Estimates, from a fitted model

Columns: ML-estimated formation enthalpy [eV/atom]; ML-estimated total thermal conductivity [W/(m K)]
Pr2Pt17 is -0.37, 27.3
MnAl2F8 is -3.6, 3.36
MgBiCl5 is -1.5, 0.71
orthorhombic GdBiO3 (space group Pnma, No. 62) is -2.5, 1.33
LiBa2O2 is -2.4, 11.3
Li3Ni2 is -0.01, 57
NdAsS4 is -1.1, 1.62
In10Sb9Ta3 is -0.12, 9.0
FeAg18Ge3Te12S4 is -0.16, 0.259
Y3Al3Rh2O12 is -3.0, 4.77
orthorhombic CsPrF4 (space group Pnma, No. 62) is -3.9, 1.42
NaSbN4 is 0.25, 2.68
Hf3Sn is -0.39, 9.9
Ir2NCl5 is -0.39, 2.95
Sc3Se4 is -1.9, 12.2
GaCl2F is -1.9, 2.78